| Crystal | Functional | Remark | Young's modulus [GPa] |
|---|---|---|---|
| amorphous In$_{81}$Si$_{19}$ | ML-r²SCAN | a learned potential made the glass; the modulus is about 15% above a fully relaxed glass's | 42.8 |
| amorphous 74.2HfO$_{2}$–25.8Li$_{2}$O (mol%) | ML-r²SCAN+rVV10 | a learned potential made the glass | 123 |
| amorphous Ti$_{40}$N$_{31}$H$_{29}$ (density 2.331 g/cm³) | ML-r²SCAN+rVV10 | a learned potential made the glass | 192 |
| amorphous 32.3La$_{2}$O$_{3}$–49.6TiO$_{2}$–18Al$_{2}$O$_{3}$ (mol%) | ML-r²SCAN+rVV10 | a learned potential made the glass | 97 |
| amorphous B61Mg20Si19 oxide | ML-r²SCAN+rVV10 | a learned potential made the glass | 49.6 |
| amorphous 59HfO$_{2}$–25.4TiO$_{2}$–8.1La$_{2}$O$_{3}$–7.5Nb$_{2}$O$_{5}$ (mol%) | ML-r²SCAN+rVV10 | a learned potential made the glass | 121 |
| amorphous Fe$_{47}$Co$_{23}$Ta$_{17}$Mo$_{13}$ | ML-r²SCAN | a learned potential made the glass; the modulus is about 15% above a fully relaxed glass's | 155 |
| amorphous Sn85Si8Ga7 oxide | ML-r²SCAN+rVV10 | a learned potential made the glass | 121 |
| amorphous Co59Hf41 oxynitride with 24% N | ML-r²SCAN+rVV10 | a learned potential made the glass | 128 |
| amorphous Mn68B26Zr6 | ML-r²SCAN | a learned potential made the glass; the modulus is about 15% above a fully relaxed glass's | 146 |
| amorphous In$_{22}$Ge$_{11}$Se$_{48}$S$_{19}$ | ML-r²SCAN+rVV10 | a learned potential made the glass | 25.7 |
| amorphous 65.3Ga$_{2}$O$_{3}$–34.7PbO (mol%) | ML-r²SCAN+rVV10 | a learned potential made the glass | 70 |
| amorphous H48C20Si16I16 at 2.254 g/cm³ | ML-r²SCAN+rVV10 | a learned potential made the glass | 77 |
| amorphous Al5Se64Te31 | ML-r²SCAN+rVV10 | a learned potential made the glass | 15.9 |
| amorphous Si$_{29}$S$_{41}$Se$_{30}$ | ML-r²SCAN+rVV10 | a learned potential made the glass | 11.6 |
| amorphous Fe61Zr17P22 | ML-r²SCAN | a learned potential made the glass; the modulus is about 15% above a fully relaxed glass's | 138 |
| amorphous As$_{45}$Sb$_{22}$Y$_{33}$ | ML-r²SCAN+rVV10 | a learned potential made the glass | 53 |
| amorphous Nb$_{0.94}$Al$_{0.06}$ON$_{0.96}$ | ML-r²SCAN+rVV10 | a learned potential made the glass | 127 |
| amorphous 78SrO–15HfO$_{2}$–7ZrO$_{2}$ (mol%) | ML-r²SCAN+rVV10 | a learned potential made the glass | 63 |
| amorphous 46.5Y$_{2}$O$_{3}$–16.7Ta$_{2}$O$_{5}$–24.6ZrO$_{2}$–12.3Nb$_{2}$O$_{5}$ (mol%) | ML-r²SCAN+rVV10 | a learned potential made the glass | 113 |
| amorphous Ni$_{46}$B$_{39}$Zr$_{12}$Nb$_{3}$ | ML-r²SCAN | a learned potential made the glass; the modulus is about 15% above a fully relaxed glass's | 182 |
| amorphous 54.8MgO–19Lu$_{2}$O$_{3}$–26.2SiO$_{2}$ (mol%) | ML-r²SCAN+rVV10 | a learned potential made the glass | 113 |
| amorphous 73HfO$_{2}$–14ZrO$_{2}$–13TeO$_{2}$ (mol%) | ML-r²SCAN+rVV10 | a learned potential made the glass | 127 |
| amorphous Si$_{0.79}$B$_{0.21}$O$_{1.703}$N$_{0.128}$ | ML-r²SCAN+rVV10 | a learned potential made the glass | 63 |
| amorphous Hf57Ta32Zr11 oxide | ML-r²SCAN+rVV10 | a learned potential made the glass | 131 |
| amorphous 43Bi$_{2}$O$_{3}$–43.8PbO–13.3Ta$_{2}$O$_{5}$ (mol%) | ML-r²SCAN+rVV10 | a learned potential made the glass | 39.4 |
| amorphous Si$_{18}$Nb$_{82}$ | ML-r²SCAN+rVV10 | a learned potential made the glass | 143 |
| amorphous Si$_{0.85}$Mg$_{0.15}$O$_{1.392}$N$_{0.306}$ | ML-r²SCAN+rVV10 | a learned potential made the glass | 99 |
| amorphous Ge55N45 | ML-r²SCAN | a learned potential made the glass; the modulus is about 15% above a fully relaxed glass's | 96 |
| amorphous Si$_{46}$N$_{24}$H$_{30}$ (density 2.172 g/cm³) | ML-r²SCAN+rVV10 | a learned potential made the glass | 94 |
| amorphous Ge$_{21}$Te$_{43}$S$_{36}$ | ML-r²SCAN+rVV10 | a learned potential made the glass | 17.9 |
| amorphous B$_{0.48}$Y$_{0.34}$Zr$_{0.18}$O$_{0.779}$N$_{0.541}$ | ML-r²SCAN+rVV10 | a learned potential made the glass | 102 |